1. Bi₂ZnZr₆ (space group P6̄2m, #189): ML-r²SCAN (remark: without LO-TO splitting) maximum zone-center phonon frequency (no LO-TO splitting) 226 cm-1
2. Pt (100)/monolayer h-BN junction: ML-r2SCAN+rVV10 with HSE06 band edges (remark: this method failed a lab check) Schottky barrier height for electrons 3.86 eV